Formula, Space group, Method, Remark, Result
Pt₃P₂S₈, P3̄m1, ML-r²SCAN+rVV10, -, "lattice contribution to the thermal conductivity at room temperature (directional average, single isotope per element, r2SCAN + BTE) 3.4 W/m·K"
Na₃Bi₃P₄Se₈, P222₁, ML-r2SCAN, -, electronic part of the relative permittivity at the r²SCAN level 8.6
BiNi on amorphous HfO₂, -, ML-r2SCAN, a learned potential made the glass, unrelaxed work of adhesion 0.11 J/m2
Sr₃Cu₄As₄, Immm, ML-r2SCAN, -, K_0 70 GPa